{"compound": "Zn₃MnO₄", "space_group": "I-42m", "system": "neutral Va_{Zn}, Zn-rich conditions", "method": "ML-r2SCAN+U", "formation enthalpy [eV]": 4.64}